In place of calculations or measurements, all entries below give a machine-learned model's estimate of what the named method would yield. Some random noise has been added.

In surrogate r²SCAN+rVV10, the interfacial work of separation (both surfaces relaxed, impurity retained by the one that binds it more strongly) associated with an overlayer of palladium (111) on baddeleyite-type zirconia (1̄11) with carbon at 0.89 monolayer coverage at the buried interface (remark: this method failed a lab check: a work of adhesion's change between two substrates) is about 1.1 J m-2.
Entry for Ni_Ge-Na_i in rutile germania (P42/mnm): surrogate HSE06 association energy for neutral defects (energy cost of separating the pair) = 3.5 eV.
Q: What is the surrogate r2SCAN segregation energy per dopant atom for substitutional tin on the Ge site in the interfacial region of CaGe (CrB type)/germanium (110) (remark: an idealized interface)? A: -0.4 eV.
Turning to As on B's site next to interstitial N in h-BN (P63/mmc), the surrogate HSE06 binding energy (positive if they attract) (between neutral defects) amounts to 3.1 eV.
Here the segregation energy for an interstitial sodium atom at the buried interface of titanium diboride (AlB2 type)-covered silicon (111) (remark: an idealized interface) is given by surrogate r2SCAN as -0.3 eV.
In this work, the Eb for neutral defects (positive = bound) for interstitial Ag next to interstitial H in 4H-SiC (P63mc) at the surrogate HSE06 level is 2.3 eV.
For a system consisting of nickel monoaluminide (110)/magnesium fluoride (100) with 9.3 atoms/nm² of oxygen between film and substrate (remark: not checked against measurements), the surrogate r2SCAN relaxed separation work (lower of the values for leaving the impurity on the film or on the substrate) is 0.4 J m-2.
